Note: every value here is a machine-learned estimate of the named method's result; none was calculated or measured. Some random noise has been added.

In this work, the segregation energy (negative when the best interface site is more stable than a site inside the semiconductor) for In on the Si sublattice where amorphous Sc0.6La0.4O1.5 meets Si(001) (remark: an idealized interface; a learned potential made the glass) at the ML-predicted DFT (r2SCAN) level is about -0.36 eV.
The predicted interface segregation energy (referenced to the dopant inside the semiconductor, negative if the best interface site attracts it) for Se at a site normally held by Si at the buried interface of Hf3Si2-covered Si(111) (remark: an idealized interface), using ML-predicted DFT (r2SCAN), is about -2.13 eV.
The short answer is that the ML-predicted DFT (r2SCAN) interfacial dopant segregation energy for interstitial Ni at the interface of Si(110) with an overlayer of Ir2Si (Co2Si type) (remark: an idealized interface) is about -2.0 eV.
If ML-predicted DFT (r2SCAN) is used for a single Sc interstitial at the Hf3Si2 (U3Si2 type)/Si(111) interface (remark: an idealized interface), the resulting segregation energy (minimum dopant energy over interface sites minus its energy within the semiconductor) is about -2.21 eV.
If you need the energy of segregation (dopant at the optimal interface site minus dopant in the semiconductor) for substitutional Ga on the Si site located at the SiGe(001)/V (bcc) boundary (remark: an idealized interface), ML-predicted DFT (r2SCAN) gives -0.5 eV.
System: the vanadium interstitial at the buried interface of Sn (white tin)-covered Ge(111) (remark: an idealized interface); functional: ML-predicted DFT (r2SCAN); segregation energy (dopant energy at the best interface site minus that inside the semiconductor): -2.8 eV.
We report the ML-predicted DFT (r2SCAN) interfacial dopant segregation energy for PdSi on Si(110) with Ga at a site normally held by Si at the interface (remark: an idealized interface) as -1.1 eV.
ML-predicted DFT (r2SCAN) predicts the interface segregation energy (referenced to the dopant inside the semiconductor, negative if the best interface site attracts it) for Se at a site normally held by Si in the interfacial region of Zn/Si(110) (remark: an idealized interface) to be -2.16 eV.
Based on ML-predicted DFT (r2SCAN), the dopant segregation energy (best interface site relative to the semiconductor interior, negative if the interface is preferred) for Sb substituting for Si where TaV2 (relaxed from COD 1527465) meets Si(110) (remark: an idealized interface) is estimated at -0.91 eV.
Checked the ML-predicted DFT (r2SCAN) segregation energy (final minus initial energy as the dopant leaves the semiconductor interior for the best interface site) for a substitutional Se atom sitting between the Hf2Cu (relaxed from COD 1524980) film and the SiGe(110) surface (remark: an idealized interface) and got about -1.84 eV.
The ML-predicted DFT (r2SCAN) data give the dopant segregation energy for the F interstitial at the Si(111) face beneath a layer of YCu2 (remark: an idealized interface) as -2.1 eV.
The ML-predicted DFT (r2SCAN) data give the segregation energy per dopant atom for the HfGe (FeB type)/Ge(110) heterointerface hosting the Pd interstitial (remark: an idealized interface) as -1.5 eV.
In this work, the interface segregation energy (referenced to the dopant inside the semiconductor, negative if the best interface site attracts it) for Sb on a host lattice site at the boundary between Si(001) and a film of ScB12 (remark: an idealized interface) at the ML-predicted DFT (r2SCAN) level is about -0.7 eV.
For the Al interstitial at the boundary between Si(110) and a film of Pd (remark: an idealized interface), ML-predicted DFT (r2SCAN) gives the bulk-to-interface transfer energy (dopant energy at the best interface site minus that in the semiconductor) as -3.7 eV.
We consider S at a site normally held by Si at the ErSb/Si(110) interface (remark: an idealized interface), for which the ML-predicted DFT (r2SCAN) segregation energy is -2.9 eV.
Next is an interstitial Na atom at the buried interface of Lu3Si5-covered Si(111) (remark: an idealized interface), where ML-predicted DFT (r2SCAN) puts the interface segregation energy at 0.1 eV.
System: interstitial B at the interface that SiGe(110) forms with Ti (remark: an idealized interface); functional: ML-predicted DFT (r2SCAN); dopant segregation energy (positive if the dopant prefers the semiconductor interior to every interface site): -3.1 eV.
